Output of a DFT surrogate (not simulated directly):

At the ML-r2SCAN meta-GGA level, Y5Nb in Cmmm, orthorhombic shows a permittivity at 633 nm (ε1) of -3.0. According to ML-r2SCAN meta-GGA, Sc3Ac2B6 in Cmmm has a permittivity at 633 nm (ε1) of 1.4. At the ML-r2SCAN meta-GGA level, Sc3Y2Ni in P-3m1, trigonal shows a permittivity at 633 nm (ε1) of -0.4. According to ML-r2SCAN meta-GGA, Gd2Zn6Ge3 in P-62m has a permittivity at 633 nm (ε1) of 15.7. At the ML-r2SCAN meta-GGA level, Ca3PdP4 in Immm, orthorhombic shows a permittivity at 633 nm (ε1) of 9.1. According to ML-r2SCAN meta-GGA, Tm8Al4SiPt3 in P-3, trigonal has a permittivity at 633 nm (ε1) of -1.7. At the ML-r2SCAN meta-GGA level, Ti5FeCuSbP3 in C2/m, monoclinic shows a permittivity at 633 nm (ε1) of 2.4. According to ML-r2SCAN meta-GGA, PdRuIn4 in I41/amd, tetragonal has a permittivity at 633 nm (ε1) of -2.3. According to ML-r2SCAN meta-GGA, Pt5In in Cmmm has a permittivity at 633 nm (ε1) of -11.5. According to ML-r2SCAN meta-GGA, C3MgN in Pm-3m, cubic has a permittivity at 633 nm (ε1) of -0.8. At the ML-r2SCAN meta-GGA level, Zr3NiPt2In2Al in Amm2 shows a permittivity at 633 nm (ε1) of 4.7. At the ML-r²SCAN+rVV10 level, AgCa4Se8 in Pmmn, orthorhombic shows a permittivity at 633 nm (ε1) of 1.2. At the ML-r2SCAN meta-GGA level, Au5Zn3 in Fmm2, orthorhombic shows a permittivity at 633 nm (ε1) of -17.0. According to ML-r2SCAN meta-GGA, Ba2Lu2Re4Sn4BiAu3 in P1, triclinic has a permittivity at 633 nm (ε1) of 9.3. At the ML-r2SCAN meta-GGA level, Y3Ga2 in P-3m1, trigonal shows a permittivity at 633 nm (ε1) of 1.2. According to ML-r2SCAN meta-GGA, Ta5Ga2Al in Pbam has a permittivity at 633 nm (ε1) of 1.8. At the ML-r2SCAN meta-GGA level, TiMn4Al3 in P4/mmm, tetragonal shows a permittivity at 633 nm (ε1) of 0.3. At the ML-r2SCAN meta-GGA level, CaPd4Al in Cmmm shows a permittivity at 633 nm (ε1) of -7.2. At the ML-r2SCAN meta-GGA level, La9MgIn2 in P4/mmm shows a permittivity at 633 nm (ε1) of -13.8. According to ML-r2SCAN meta-GGA, Y5AgZn2 in I4/mcm, tetragonal has a permittivity at 633 nm (ε1) of -8.7. According to ML-r2SCAN meta-GGA, HfMoCo4 in F-43m, cubic has a permittivity at 633 nm (ε1) of -2.5. At the ML-r2SCAN meta-GGA level, Sr3Mg5Ga6Ir10 in Immm, orthorhombic shows a permittivity at 633 nm (ε1) of -3.6. At the ML-r2SCAN meta-GGA level, Ga2TeCoAl4 in Amm2 shows a permittivity at 633 nm (ε1) of 9.5. At the ML-r2SCAN meta-GGA level, Mg3Pd20Si6 in Fm-3m, cubic shows a permittivity at 633 nm (ε1) of -6.8.